Formula  Space group  System  Theory  Remark  Result
NbH2 on CdZnTe2(110)  -  -  ML-r2SCAN with HSE06 band edges  this method failed a lab check  electron barrier 0.51 eV
tetragonal MgF2 (100) on top of orthorhombic PbO (100)  -  -  ML-r2SCAN+rVV10  this method failed a lab check  work of separation 0.19 J/m²
orthorhombic Ga4MnMo2O12  Pnma  -  ML-r2SCAN+U and HSE06  -  static permittivity 16.3
monoclinic LaNO2Ti (2 1 -1)  C2/c  -  ML-r²SCAN  -  ionization energy 5.31 eV
LuSBr homobilayer  -  -  ML-r2SCAN+rVV10  this method failed a lab check  work of separation 0.220 J/m²
orthorhombic AlS2SbZn2 (3 1 0)  Cmc21  from the bulk band edges  ML-r2SCAN+rVV10  -  ionization energy 5.53 eV
glassy Os82Ta11Al7  -  -  ML-r²SCAN  a learned potential made the glass  formation energy 0.19 eV/atom
tetragonal Au2LaZn2  I4/mmm  -  ML-r²SCAN  -  bulk modulus 94 GPa